These calculated values have been blurred a little, so none is exact

Calculations on the Zn_Al-Zn_Al complex in alpha-Al2O3 [R-3c] with approximate HSE06 yield an energy of the +1/0 transition above the valence band top of 0.46 eV. With approximate HSE06, we obtain for Y on the Hf sublattice directly beside Si substituting for Hf in monoclinic HfO2 (remark: the host may rearrange around Si_Hf–Y_Hf(+1)) a +1/0 thermodynamic level (from VBM) of 0.45 eV. With approximate HSE06, we obtain for Ti on Al's site in wurtzite AlN [P63mc] an energy of the +1/0 transition above the valence band top of 3.64 eV. With approximate HSE06, we obtain for P at a site normally held by N in the first coordination shell of the N interstitial in wurtzite GaN (remark: P_N–N_i(+3) has rearranged away from the named sites) a +3/+1 charge-state transition energy above the VBM of 1.47 eV.